Surrogate-model predictions

With surrogate DFT-HSE06, we obtain for vacancy-assisted diffusion of substitutional Ba on B sites in zinc-blende BAs (q = +2) a migration barrier of 3.9 eV.

With estimated DFT-HSE06, we obtain for N diffusing interstitially in zinc-blende CdTe (q = -1) a migration barrier of 1.16 eV.

With ML-DFT-r2SCAN, we obtain for vacancy-assisted diffusion of substitutional As on Si sites in diamond-cubic Si (q = -2) a migration barrier of 1.16 eV.

Calculations on Fe migration by the interstitial mechanism in Si2N2O (Cmc21) (orthorhombic, charge +3) with ML-DFT-r2SCAN yield a migration barrier of 0.72 eV.

Calculations on Mn migration by the interstitial mechanism in GaN (P63mc) (wurtzite, charge +3) with ML-DFT-HSE06 yield a migration barrier of 1.33 eV.

Calculations on As migration by the interstitial mechanism in SnO (P4/nmm) (tetragonal, charge +1) with ML-estimated DFT-HSE06 yield a migration barrier of 0.94 eV.

Calculations on vacancy-assisted diffusion of substitutional Bi on Si sites in 3C-SiC (q = +1) with ML-predicted DFT-r2SCAN yield a migration barrier of 6.46 eV.

With ML-DFT-HSE06, we obtain for Mn diffusing interstitially in zinc-blende GaP (q = +2) a migration barrier of 0.95 eV.

Calculations on Re diffusing interstitially in wurtzite AlN (q = +1) with surrogate DFT-r2SCAN yield a migration barrier of 2.38 eV.

Calculations on Au diffusing interstitially in rhombohedral LiTaO₃ (q = +1) with ML-predicted DFT-r2SCAN yield a migration barrier of 1.21 eV.

Calculations on vacancy-assisted diffusion of substitutional Ag on Zr sites in rock-salt ZrN with ML-predicted DFT-r2SCAN yield a migration barrier of 3.35 eV.

With ML-predicted DFT-r2SCAN, we obtain for Zr migration by the vacancy mechanism in Rh (Fm-3m) (fcc, on Rh's site, paired with a vacancy of Rh) a migration barrier of 1.93 eV.

Calculations on Co diffusing interstitially in wurtzite ZnO (q = +1) with ML-predicted DFT-r2SCAN yield a migration barrier of 0.63 eV.

Calculations on Te migration by the vacancy mechanism in Y2O3 (Ia-3) (bixbyite, on O's site, paired with a vacancy of O, charge +2) with ML-predicted DFT-HSE06 yield a migration barrier of 2.46 eV.

With ML-predicted DFT-r2SCAN, we obtain for Ge migration by the interstitial mechanism in SiO2 (P3221) (α-quartz, charge +4) a migration barrier of 0.68 eV.

With ML-estimated DFT-HSE06, we obtain for Ba diffusing interstitially in polar orthorhombic HfO₂ (q = +2) a migration barrier of 1.94 eV.

With estimated DFT-r2SCAN, we obtain for vanadium diffusing interstitially in zinc-blende GaAs (q = 0) a migration barrier of 1.14 eV.

With ML-DFT-r2SCAN, we obtain for vacancy-assisted diffusion of substitutional K on Ni sites in orthorhombic NiSi a migration barrier of 2.67 eV.

With estimated DFT-r2SCAN, we obtain for C diffusing interstitially in θ-Al₂O₃ (q = +4) a migration barrier of 1.71 eV.

Calculations on Mo migration by the interstitial mechanism in In2O3 (Ia-3) (bixbyite, charge +2) with surrogate DFT-HSE06 yield a migration barrier of 1.67 eV.

With surrogate DFT-HSE06, we obtain for I diffusing interstitially in rutile SnO₂ (q = +1) a migration barrier of 0.62 eV.

With ML-estimated DFT-HSE06, we obtain for Ru migration by the interstitial mechanism in ZnTe (F-43m) (zinc-blende, charge 0) a migration barrier of 0.86 eV.

Calculations on C diffusing interstitially in α-quartz GeO₂ (q = 0) with ML-estimated DFT-r2SCAN yield a migration barrier of 2.34 eV.

With ML-predicted DFT-r2SCAN, we obtain for Se diffusing interstitially in bulk 2H-WS₂ (q = +2) a migration barrier of 1.14 eV.

With surrogate DFT-r2SCAN, we obtain for C migration by the vacancy mechanism in BeO (P63mc) (wurtzite, on O's site, paired with a vacancy of O, charge -2) a migration barrier of 5.3 eV.

Calculations on Pt migration by the interstitial mechanism in CaF2 (Fm-3m) (fluorite-type, charge +2) with surrogate DFT-HSE06 yield a migration barrier of 2.11 eV.

Calculations on S diffusing interstitially in diamond-cubic C (q = -2) with ML-predicted DFT-r2SCAN yield a migration barrier of 3.98 eV.

Calculations on W migration by the vacancy mechanism in ZnSe (F-43m) (zinc-blende, on Zn's site, paired with a vacancy of Zn, charge 0) with ML-DFT-r2SCAN yield a migration barrier of 1.89 eV.

With estimated DFT-HSE06, we obtain for Sb diffusing interstitially in anatase TiO₂ (q = +3) a migration barrier of 1.35 eV.

With ML-DFT-r2SCAN, we obtain for N diffusing interstitially in rhombohedral LaAlO₃ (q = -1) a migration barrier of 1.28 eV.

Calculations on Ga migration by the vacancy mechanism in TaC (Fm-3m) (rock-salt, on C's site, paired with a vacancy of C) with surrogate DFT-r2SCAN yield a migration barrier of 5.84 eV.

With ML-estimated DFT-r2SCAN, we obtain for Mo migration by the interstitial mechanism in Sc2O3 (Ia-3) (bixbyite, charge +2) a migration barrier of 2.06 eV.